Estimates for ideal, clean interfaces

formula & theory & remark & work of separation [J/m²] \\
\hline
Cr$_2$O$_3$ (01$\bar{1}$2) with a trigonal SiO$_2$ (10$\bar{1}$0) overlayer & ML-r2SCAN+rVV10 & - & 3.57 \\
hexagonal ZnS (10$\bar{1}$0) with an Au (111) overlayer & ML-r2SCAN+rVV10 & this method failed a lab check: work of separation & 0.9 \\
RbSmO$_2$ (10$\bar{1}$1) with a PdGe (111) overlayer & ML-r2SCAN+rVV10 & this method failed a lab check: work of separation & 0.98 \\
SiSe$_2$ (010) with a WSi$_2$ (001) overlayer & ML-r2SCAN+rVV10 & this method failed a lab check: work of separation & 0.48 \\
Th$_3$N$_4$ (01$\bar{1}$5) with a Ni$_2$Ge (100) overlayer & ML-r2SCAN+rVV10 & this method failed a lab check: work of separation & 1.78 \\
Ag$_2$MoO$_4$ (110) with a RuSi (110) overlayer & ML-r2SCAN+rVV10 & - & 2.07 \\
Fm-3m SrSe(100) on Fd-3m Ge(110) & ML-r2SCAN+rVV10 & - & 0.51 \\
Ti (0001) with an AlB2-type YSi$_2$ (10$\bar{1}$0) overlayer & ML-r2SCAN+rVV10 & - & 3.84 \\
NdSe$_2$ (10$\bar{2}$) with a NiB (111) overlayer & ML-r2SCAN+rVV10 & this method failed a lab check: work of separation & 1.33 \\
IrF$_3$ (10$\bar{1}$4) with a Re (0001) overlayer & ML-r2SCAN+rVV10 & this method failed a lab check: work of separation & 3.33 \\
Bi$_2$GeTe$_4$ (0001) with a Ta$_2$Si (112) overlayer & ML-r2SCAN+rVV10 & this method failed a lab check: work of separation & 2 \\
Ca$_3$AsN (100) with a TlI (001) overlayer & ML-r2SCAN+rVV10 & - & 1.03 \\
Sr$_2$Nb$_5$O$_9$ (001) with a FeCo (110) overlayer & ML-r2SCAN+rVV10 & - & 2.13 \\
P-6m2 TaN(10-10) on Fm-3m CoSi2(110) & ML-r2SCAN+rVV10 & - & 2.63 \\
Pnma SrZrO3(010) on P-4m2 InGaAs2(100) [zincblende (110)] & ML-r2SCAN+rVV10 & - & 0.76 \\
Ti$_3$B$_4$ (001) with an Al (110) overlayer & ML-r2SCAN+rVV10 & - & 2.97 \\
I4/mmm Y2BiO2(101) on I-42d SiO2(100) & ML-r2SCAN+rVV10 & this method failed a lab check: work of separation & 1.85 \\
BaMgF$_4$ (010) with a ScNiSb (110) overlayer & ML-r2SCAN+rVV10 & - & 0.86 \\
P21/c MoO2(100) on Cmc21 Zn2PN3(100) & ML-r2SCAN+rVV10 & this method failed a lab check: work of separation & 2.17 \\
LaZn (100) with a Ni$_3$Sn$_4$ (001) overlayer & ML-r2SCAN+rVV10 & - & 2.32 \\
SrO$_2$ (001) with a NdPt$_2$ (100) overlayer & ML-r2SCAN+rVV10 & this method failed a lab check: work of separation & 1.94 \\
LiO (10$\bar{1}$2) with a TaNi$_2$ (112) overlayer & ML-r2SCAN+rVV10 & this method failed a lab check: work of separation & 5.64 \\
Fm-3m TaC(100) on P63/mmc C(0001) & ML-r2SCAN+rVV10 & - & 0.63 \\
SrIn$_2$P$_2$ (0001) with a rhombohedral InSe (0001) overlayer & ML-r2SCAN+rVV10 & - & 0.71 \\
P63/mmc Ta3AlC2(0001) on Pm-3m TiRu(100) & ML-r2SCAN+rVV10 & - & 5.47 \\
TiAl (110) with a NdCd (110) overlayer & ML-r2SCAN+rVV10 & - & 2.24 \\
LaGa$_2$ (0001) with a Tb (0001) overlayer & ML-r2SCAN+rVV10 & - & 2.77 \\
SrP (10$\bar{1}$0) with a Pr$_2$O$_2$Te (103) overlayer & ML-r2SCAN+rVV10 & - & 1 \\
BaNiF$_6$ (10$\bar{1}$0) with a Rh (110) overlayer & ML-r2SCAN+rVV10 & this method failed a lab check: work of separation & 1.37 \\
Th (100) with a TbMg (100) overlayer & ML-r2SCAN+rVV10 & - & 2.05 \\
LaPt$_2$ (111) with a LuIr$_2$ (111) overlayer & ML-r2SCAN+rVV10 & - & 4.65 \\
TaN (10$\bar{1}$0) [P$\bar{6}$2m] with a La$_{10}$Si$_8$O$_3$ (10$\bar{1}$0) overlayer & ML-r2SCAN+rVV10 & - & 2.83 \\